Machine-learning estimates, not calculations

We ran ML-HSE06 on a nearest-neighbor pair of antimony in place of one gallium atom and hafnium at a gallium site in monoclinic Ga2O3 and found that its binding energy (positive if they attract) (Hf_Ga(+1) + Sb_Ga(+2) → Hf_Ga–Sb_Ga(+3)) is -0.68 eV.
When As substituting for Al as a nearest neighbour of the Ga-on-Al substitution in α-Al2O3 is calculated with ML-HSE06, the Fermi-level-dependent binding energy at mid-gap is -0.01 eV.
When an Al atom occupying a Si site next to an extra, interstitial Be atom in 4H-SiC is calculated with estimated HSE06, the binding energy (positive if they attract) (Fermi level at the conduction band's bottom) is 0.19 eV.